Surrogate-model predictions

monoclinic HfO2 (P21/c), missing O atom beside Li in place of one Hf atom by estimated HSE06 => binding energy with pair and constituents neutral 6.77 eV
4H-SiC, nearest-neighbour pair of the F_i defect and Y at a site normally held by C by ML-estimated HSE06 => binding energy (positive if they attract) (Y_C(+1) + F_i(+1) → Y_C–F_i(+2)) 2.25 eV
wurtzite GaN, one Li atom in an interstitial position with a vacancy on the Ga sublattice as its nearest neighbour by ML-predicted HSE06 => pair binding energy (v_Ga(0) + Li_i(+1) → v_Ga–Li_i(+1)) 1.09 eV